Estimates for ideal, clean interfaces

At the ML-estimated r2SCAN+rVV10 level, orthorhombic NiB(110) deposited on orthorhombic RuB$_{2}$(100) shows a work of interfacial separation of 3.94 J/m2.
At the ML-estimated r2SCAN+rVV10 level, cubic Au(100) deposited on tetragonal TaMoN(001) shows a work of interfacial separation of 1.85 J/m2.
At the ML-estimated r2SCAN+rVV10 level, tetragonal TaRu(111) deposited on tetragonal WSi$_{2}$(110) shows a work of interfacial separation of 5.19 J/m2.
According to ML-estimated r2SCAN+rVV10, monoclinic TiS$_{3}$(001) deposited on monoclinic SrBiO$_{3}$(010) has a work of interfacial separation of 0.54 J/m2.
According to ML-estimated r2SCAN+rVV10, orthorhombic Zr$_{2}$Se(110) deposited on cubic BeSe(110) (remark: this method failed a lab check: work of separation) has a work of interfacial separation of 1.39 J/m2.
According to ML-estimated r2SCAN+rVV10, cubic Nb$_{3}$Pt(111) deposited on trigonal MgBr$_{2}$(0001) (remark: this method failed a lab check: work of separation) has a work of interfacial separation of 0.52 J/m2.
According to ML-estimated r2SCAN+rVV10, hexagonal TiB$_{2}$(0001) deposited on trigonal Ta$_{2}$C(0001) has a work of interfacial separation of 7.75 J/m2.
At the ML-estimated r2SCAN+rVV10 level, hexagonal PtSn(10$\bar{1}$0) deposited on cubic Ag(100) shows a work of interfacial separation of 1.64 J/m2.
According to ML-estimated r2SCAN+rVV10, hexagonal TaB$_{2}$(10$\bar{1}$1) deposited on monoclinic InNbO$_{4}$(110) (remark: this method failed a lab check: work of separation) has a work of interfacial separation of 1.45 J/m2.
At the ML-estimated r2SCAN+rVV10 level, tetragonal InGaSb$_{2}$(100) [zincblende (110)] deposited on InSe(0001) (P6$_{3}$/mmc) shows a work of interfacial separation of 0.18 J/m2.
According to ML-estimated r2SCAN+rVV10, trigonal Mg$_{3}$Sb$_{2}$(0001) deposited on cubic K$_{2}$Se(111) has a work of interfacial separation of 0.58 J/m2.
At the ML-estimated r2SCAN+rVV10 level, cubic Pt(100) deposited on tetragonal V$_{3}$B$_{2}$(110) shows a work of interfacial separation of 6.35 J/m2.
According to ML-estimated r2SCAN+rVV10, cubic TiN(100) deposited on monoclinic Cu$_{6}$Sn$_{5}$(001) has a work of interfacial separation of 1.17 J/m2.
According to ML-estimated r2SCAN+rVV10, F-43m CdS(100) on Immm Li2PdO2(001) has a work of interfacial separation of 0.65 J/m2.
According to ML-estimated r2SCAN+rVV10, tetragonal Nb$_{3}$B$_{2}$(111) deposited on rhombohedral InSe(0001) (remark: this method failed a lab check: work of separation) has a work of interfacial separation of 1.91 J/m2.
According to ML-estimated r2SCAN+rVV10, orthorhombic AlTaO$_{4}$(010) deposited on cubic AlP(110) has a work of interfacial separation of 0.66 J/m2.
At the ML-estimated r2SCAN+rVV10 level, cubic Pd(111) deposited on cubic Cu$_{3}$VS$_{4}$(100) (remark: this method failed a lab check: work of separation) shows a work of interfacial separation of 1.58 J/m2.
At the ML-estimated r2SCAN+rVV10 level, orthorhombic SrH$_{2}$(100) deposited on orthorhombic BaZnOS(011) shows a work of interfacial separation of 0.82 J/m2.
At the ML-estimated r2SCAN+rVV10 level, hexagonal Lu(10$\bar{1}$1) deposited on cubic MgPd(110) shows a work of interfacial separation of 2.64 J/m2.
According to ML-estimated r2SCAN+rVV10, tetragonal Pd$_{4}$Se(001) deposited on cubic LaRh$_{2}$(110) has a work of interfacial separation of 3.9 J/m2.
According to ML-estimated r2SCAN+rVV10, tetragonal MoSi$_{2}$(101) deposited on cubic HoRh(111) has a work of interfacial separation of 3.97 J/m2.
According to ML-estimated r2SCAN+rVV10, cubic V$_{3}$Sn(100) deposited on cubic LaTe(100) has a work of interfacial separation of 1.49 J/m2.
At the ML-estimated r2SCAN+rVV10 level, cubic Ac(100) deposited on cubic Ta(111) shows a work of interfacial separation of 2.85 J/m2.
At the ML-estimated r2SCAN+rVV10 level, tetragonal Zr$_{2}$Si(211) deposited on cubic PdCu$_{3}$(110) shows a work of interfacial separation of 3.59 J/m2.
At the ML-estimated r2SCAN+rVV10 level, cubic ZrRh$_{3}$(100) deposited on tetragonal MgAs$_{4}$(100) (remark: this method failed a lab check: work of separation) shows a work of interfacial separation of 3.2 J/m2.
At the ML-estimated r2SCAN+rVV10 level, the Ir(001)/NbC(110) interface (remark: this method has passed no lab check, and failed one on pairs that react) shows a work of separation (WoS) of 5.44 J/m2.
According to ML-estimated r2SCAN+rVV10, hexagonal NbN(10$\bar{1}$0) deposited on cubic ScSb(100) has a work of interfacial separation of 1.4 J/m2.
At the ML-estimated r2SCAN+rVV10 level, hexagonal YGa$_{2}$(10$\bar{1}$1) deposited on InSe(0001) (P$\bar{6}$m2) (remark: this method failed a lab check: work of separation) shows a work of interfacial separation of 0.51 J/m2.
According to ML-estimated r2SCAN+rVV10, the K(110)/BaWO$_{4}$(001) interface (remark: this method failed a lab check: a work of adhesion's change between two substrates) has a work of separation (WoS) of 0.46 J/m2.
At the ML-estimated r2SCAN+rVV10 level, cubic Pb(111) deposited on rhombohedral RbNdO$_{2}$(0001) (remark: this method failed a lab check: work of separation) shows a work of interfacial separation of 0.39 J/m2.
According to ML-estimated r2SCAN+rVV10, cubic YbHg(110) deposited on monoclinic LiTa$_{3}$O$_{8}$(110) (remark: this method failed a lab check: work of separation) has a work of interfacial separation of 1.83 J/m2.
At the ML-estimated r2SCAN+rVV10 level, hexagonal WC(10$\bar{1}$1) deposited on TaN(10$\bar{1}$1) (P$\bar{6}$m2) shows a work of interfacial separation of 6.69 J/m2.